MnGa6Rh (Fm-3); ML-r2SCAN; bulk modulus K 92 GPa
Co8Al (I4/mmm); ML-r2SCAN; bulk modulus K 198 GPa
Ta2AlTe2 (R-3m); ML-r²SCAN+rVV10; bulk modulus K 50.9 GPa
Tl3As9Pb3F10 (R3c); ML-r²SCAN+rVV10; bulk modulus K 32.6 GPa